Rough figures, taken from calculations and perturbed at random.

Note on a bilayer with BiITe on top of WSeS (remark: this method failed a lab check: barrier for holes): barrier height for holes going from WSeS to BiITe with approximate r²SCAN+rVV10 with HSE06 band edges is 0.10 eV.
Applied to ZrRuSi on Cd2SeTe(001) (remark: this method failed its lab check), approximate r²SCAN with HSE06 band edges gives the φ_Bn as about -0.23 eV.
The approximate r²SCAN+rVV10 with HSE06 band edges number for the barrier height for electrons going from RbLaO2 to ThSe2 of RbLaO2(0001) covered by ThSe2(001) is -3.93 eV.
At the approximate hybrid DFT (HSE06) level, the metastable trap level E_t − E_v (0/+) for a defect pair of an interstitial H atom and a C substitutional on O (H_i–C_O) in beta-Ga2O3 is 2.7 eV.
Approximate hybrid DFT (HSE06) predicts the pair binding energy (E_F at the VBM, positive = bound) for a defect pair of an interstitial H atom and an interstitial H atom (H_i–H_i) in 2H-WSe2 to be -0.29 eV.
Applied to Si on Ga's site next to Sn on Ga's site in β-Ga2O3 (C2/m), approximate hybrid DFT (HSE06) gives the pair binding energy (neutral defects, positive = bound) as -0.12 eV.
Approximate hybrid DFT (HSE06) maximum saddle-point energy of jumps in which the solute moves for diffusion of the In_Al-Vac_Al complex in corundum Al2O3 (q=-3): about 2.00 eV.
For the E_b(sol–vac) (attraction positive) of diffusion of the Zr_Ti-Vac_Ti complex in hcp Ti, approximate DFT (r2SCAN) yields about 0.13 eV.
Applied to Mn solute in Mo at 800 K, approximate DFT (r2SCAN) gives the E_seg at the most stable site as -0.53 eV.
In this work, the pair binding energy (Ti_Zr^{0} + Y_Zr^{-} -> (Ti_Zr-Y_Zr)^{-}, positive = bound) for a defect pair of an Y substitutional on Zr and a Ti substitutional on Zr (Y_Zr–Ti_Zr) in baddeleyite (ZrO2) at the approximate DFT (r2SCAN) level is 0.26 eV.
